Rough figures, taken from calculations and perturbed at random.

For the ideal work of separation with unrelaxed surfaces for a film of Ga3Ag on amorphous Al2O3 (remark: a learned potential made the glass), the approximate DFT-r2SCAN value is about 0.32 J m-2.
The work of separation without relaxation obtained with approximate r²SCAN+rVV10 for the Td-MoTe2–1L-WS2 interface is about 0.31 J m-2.
Applied to a film of largely disordered TiTl on amorphous Al2O3, with 4.5 O/nm² at the interface (remark: a learned potential made the glass), approximate DFT-r2SCAN gives the ideal work of separation with unrelaxed surfaces as about 3.02 J m-2.
The value we adopt for the approximate r²SCAN+rVV10 work of separation without relaxation of the Td-WTe2–1L-PbI2 interface is about 0.34 J m-2.
The short answer is that the approximate r²SCAN+rVV10 work of separation without relaxation for the As(01-12)–1L-Sb2Te3 interface is about 0.82 J m-2.
Estimated ideal work of separation with unrelaxed surfaces for a film of Ti3Pd on amorphous HfO2 (remark: a learned potential made the glass) (approximate DFT-r2SCAN): 3.52 J m-2.
For the Pd(100)–1L-GaSe interface, the work of separation without relaxation at the approximate r²SCAN+rVV10 level of theory is about 0.91 J m-2.
The ideal work of separation with unrelaxed surfaces for a film of AuTi on amorphous SiO2 (remark: a learned potential made the glass), according to approximate DFT-r2SCAN, is about 1.4 J m-2.
The predicted work of separation without relaxation for monolayer α-In2Se3 (octahedral In down) on Zn(0001), using approximate r²SCAN+rVV10, is about 0.61 J m-2.
For a system consisting of the TaC(100)–1L-PtSe2 interface, the approximate r²SCAN+rVV10 work of separation without relaxation is about 0.91 J m-2.
Estimated ideal work of separation with unrelaxed surfaces for largely disordered Pt3Lu on amorphous HfO2 with 4.5 O/nm² between them (remark: a learned potential made the glass) (approximate DFT-r2SCAN): about 4.05 J m-2.
Entry for monolayer HfSe2 on Pt3Sn(111): approximate r²SCAN+rVV10 work of separation without relaxation = 0.99 J m-2.
In approximate DFT-r2SCAN, the ideal work of separation with unrelaxed surfaces associated with a film of crystalline Lu on amorphous ZrO2 (remark: a learned potential made the glass) is about 6.2 J m-2.
Note on monolayer ZrSe2 on Sn(100): work of separation without relaxation with approximate r²SCAN+rVV10 is 0.49 J m-2.
Here the work of separation without relaxation for the TaSe2–1L-PbI2 interface is given by approximate r²SCAN+rVV10 as about 0.01 J m-2.
In the case of monolayer TiS3 on Sb(01-12), the work of separation without relaxation from approximate r²SCAN+rVV10 is 0.37 J m-2.
Approximate DFT-r2SCAN predicts the ideal work of separation with unrelaxed surfaces for a film of largely disordered MoY on amorphous ZrO2, with 2 O/nm² at the interface (remark: a learned potential made the glass) to be 4.16 J m-2.
